Calculated results with some random noise added

monoclinic Ga2O3, Cl at a site normally held by O adjacent to C occupying one O site; approximate HSE06 (remark: C_O–Cl_O(+5) may not be converged; the host may rearrange around C_O–Cl_O(+5)); energy of the +5/+1 transition below the conduction band bottom: 1.7 eV